ML-r2SCAN predicts that the (011̄8) Li₅FeAl₂ surface (space group R3̄m) has a work function of 3.22 eV.